Surrogate-model predictions

2H-AlN, Mn-on-Al substitution paired with Sc at a site normally held by Al at nearest-neighbour distance by surrogate HSE06 (remark: shallow levels aren't counted) -> 0/-1 level, VBM-referenced 2.34 eV
HfZrO4 (space group Pc), V_Hf vacancy beside Y on the Hf site, an ordered alloy by estimated HSE06 (remark: shallow levels aren't counted) -> (-3/-5) level measured from the valence band maximum 2.16 eV
HfO2 (space group Pca21), complex of Sn substituting for Hf and Sr on the Hf sublattice at nearest-neighbour separation by ML-estimated HSE06 -> binding energy (positive if they attract) (Fermi level at the conduction band's bottom) -0.34 eV
3C-SiC, B in place of one C atom paired with an extra, interstitial Cr atom by ML-estimated HSE06 -> binding energy of the pair in charge state +1 1.98 eV
monoclinic ZrO2, first-neighbour pair formed by a vacancy on the Zr sublattice and an empty O lattice site by ML-predicted HSE06 (remark: shallow levels aren't counted) -> +1/0 thermodynamic level below the CBM 3.62 eV
diamond cubic Si (space group Fd-3m), 1NN complex of Sc substituting for Si with the N-on-Si substitution by estimated HSE06 -> neutral binding energy 2.26 eV
β-Ga2O3, C on O's site next to interstitial O by surrogate HSE06 -> binding energy (positive if they attract) (between neutral defects) 2.03 eV
alpha-quartz SiO2 (space group P3221), P on Si's site next to interstitial Cu by ML-HSE06 (remark: shallow levels aren't counted) -> (+2/0) level measured from the valence band maximum 3.85 eV